All values below are estimates from a machine-learned model of what the named method would give, not calculations or measurements. Some random noise has been added.

Result for the Cr interstitial and Cu on the Si sublattice side by side in Si (Fd-3m), ML-HSE06 level, association energy (energy released on pairing, with all species neutral): 1.9 eV.
For the nearest-neighbour configuration of a single Fe atom replacing Si and one Zr atom in an interstitial position in silicon, the pair dissociation energy (energy needed to split the neutral pair into isolated neutral defects) at the ML-HSE06 level of theory is 2.29 eV.
The ML-HSE06 binding energy of the added interstitial for the W_i defect held at the vacancy-centred In4V cluster in Ge (Fd-3m) (remark: all defects neutral) is 1.9 eV.
The ML-HSE06 binding energy for germanium with interstitial O sitting right next to a single Cl interstitial (remark: all defects neutral) is 0.46 eV.
ML-HSE06 | a defect pair in Ge with interstitial C next to interstitial Cu | neutral binding energy (referenced to the two isolated neutral defects, positive if pairing is favoured) | about 1.6 eV
For reference, the ML-HSE06 interstitial trapping energy for a monovacancy with one In substituted in its first shell in germanium with the B_i defect attached (remark: all defects neutral) is 4.7 eV.
According to ML-HSE06, the binding energy (cost of moving the two defects far apart, all species neutral) for B at an interstitial site directly beside W occupying one Ge site in Ge equals about 2.3 eV.
The ML-HSE06 result for the neutral-interstitial binding energy of interstitial Mo attached to the dopant-decorated vacancy InV in silicon is 2.2 eV.
This section concerns the complex formed when a single C interstitial joins the Sb4V cluster in Ge (Fd-3m), whose trapping energy (energy released when the neutral cluster binds one more neutral interstitial) in ML-HSE06 is about 1.1 eV.
Applied to the defect in germanium made by adding the Ni_i defect to a vacant site bordered by three P in substitutional positions, ML-HSE06 gives the interstitial trapping energy (energy before capture minus energy after, neutral charge states throughout) as 3.5 eV.
